{"compound": "La8Pt2Rh", "space_group": "C2/m", "method": "ML-r2SCAN", "unscreened plasma frequency [eV]": 2.3}
{"compound": "Al7Ga12Zn", "space_group": "R-3", "method": "ML-r2SCAN", "unscreened plasma frequency [eV]": 6.6}